A fitted model's guesses for real and hypothetical materials (not calculations):

Crystal	Space group	Case	Functional	Remark	Result
amorphous Mo76B24 oxynitride with 12% N	-	-	ML-r2SCAN meta-GGA	a learned potential made the glass	static dielectric constant ε0 12.5
MgSnO3	R-3	(0001) surface, from the bulk band edges	ML-HSE06 hybrid DFT	-	ionization potential (IP) 6.99 eV
rhombohedral Pd2Y3	No. 148	(0001)-oriented surface	ML-r²SCAN+rVV10	-	surface energy per unit area 1.25 J m⁻²
Y3Tc/a-HfO2 interface	-	-	ML-r2SCAN meta-GGA	a learned potential made the glass	work of separation W_sep without relaxation 3.46 J m⁻²
orthorhombic ordered Hf0.75Ti0.25N	No. 65	(010)-oriented surface	ML-r2SCAN meta-GGA	-	WF 2.15 eV
monoclinic Al3HgSiP5	No. 4	-	ML-r2SCAN meta-GGA	-	r2SCAN-calculated ε_inf 8.8
rhombohedral InBO3(10-14)/cubic Mg2Ge(111)	-	-	ML-r²SCAN+rVV10 with HSE06 band edges	-	valence band step from Mg2Ge to InBO3 -4.23 eV
melt-quenched amorphous GeO2-In2O3 (molar ratio 95.8:4.2)	-	-	ML-r²SCAN with HSE06's shift	a learned potential made the glass; this method failed a lab check	estimated Tauc bandgap Eg 4.46 eV
Ba3(BO3)Br3	P-1	-	ML-r²SCAN+rVV10	-	effective hole mass 5.5 m_0
trigonal ordered HfTe0.5Se1.5	No. 164	-	ML-r²SCAN+rVV10	-	effective hole mass 0.37 m_0
Ru(0001)/ZrC(001) (rock salt type) stack	-	-	ML-r²SCAN+rVV10	this method failed a lab check	ideal work of separation (W_sep) 3.45 J m⁻²
Na18Ga5Ge2Te2As11	P-1	-	ML-r²SCAN+rVV10	-	estimated bandgap 1.11 eV
trigonal Ca2Li10O7	No. 164	calcium monovacancy (V_Ca)	ML-r²SCAN with HSE06 band edges	further charges may be stable	charge-state transition level (0/-1) referenced to the VBM 1.05 eV
L-Mg2NF(001)/trigonal SnSe2(0001)	-	-	ML-r²SCAN+rVV10 with HSE06 band edges	-	valence band step from SnSe2 to Mg2NF 0.31 eV
monolayer ZrNCl on Cu3Au(111)	-	-	ML-r²SCAN+rVV10	-	ideal work of separation (unrelaxed) 0.35 J m⁻²
trigonal AlMnLa2Ge2	No. 164	(0001)-oriented surface	ML-r2SCAN meta-GGA	-	surface energy per unit area 1.13 J m⁻²
a-Al0.5Si0.5O1.07N0.46 on top of single-layer MoTe2	-	-	ML-r²SCAN with hybrid band edges	a learned potential made the glass; this method failed a lab check	electron tunneling barrier 1.64 eV
Ti3Co2Au3	P-4	-	ML-r2SCAN meta-GGA	-	E_f -0.31 eV atom⁻¹
rhombohedral WFe3V7Al2Ti2	No. 166	-	ML-r2SCAN meta-GGA	-	E_f -0.14 eV atom⁻¹
amorphous Ge28S53Si19	-	-	ML-r²SCAN+D3	a learned potential made the glass	formation energy -0.37 eV atom⁻¹
rhombohedral Al2O3(0001)/hexagonal MoTe2(0001)	-	-	ML-r²SCAN+rVV10 with HSE06 band edges	-	valence band step from MoTe2 to Al2O3 -2.10 eV
hexagonal Zn2Rh3La	No. 191	-	ML-r2SCAN meta-GGA	-	intraband plasma frequency 4.32 eV
orthorhombic GeSe	No. 17	-	ML-r²SCAN+rVV10	-	E_f -0.20 eV atom⁻¹
tetragonal SnZnP2	No. 122	fluorine-for-phosphorus substitution (F_P)	ML-r²SCAN with HSE06 band edges	further charges may be stable	charge-state transition level (0/-1) referenced to the VBM 1.31 eV
SrMg2	P63/mmc	Mg migration by the interstitial mechanism, path: the easiest	ML-r²SCAN on a learned potential's paths	-	migration barrier 0.15 eV
melt-quenched amorphous Si0.48Al0.32Ca0.2O0.21N0.95	-	-	ML-r²SCAN+rVV10	a learned potential made the glass	mass density 3.01 g cm⁻³
BaSr2Ti3O9	Cc	(010) surface	ML-r²SCAN+rVV10	-	ionization potential (IP) 6.17 eV
bilayer TaNi2Te3	-	-	ML-r²SCAN+rVV10	this method failed a lab check	interfacial work of separation 0.354 J m⁻²
tetragonal ZnTe2	No. 96	-	ML-r2SCAN meta-GGA	-	ion-clamped dielectric constant 10.6
trigonal MgCaBaP2	No. 156	(11-20)-oriented surface	ML-r2SCAN meta-GGA	-	surface energy per unit area 0.82 J m⁻²
PbPt3	P-4m2	(101) surface	ML-r2SCAN meta-GGA	-	surface energy per unit area 1.04 J m⁻²
single-layer ZrS3 in contact with Ti2CCl2	-	-	ML-r²SCAN+rVV10	-	ideal work of separation (unrelaxed) 0.28 J m⁻²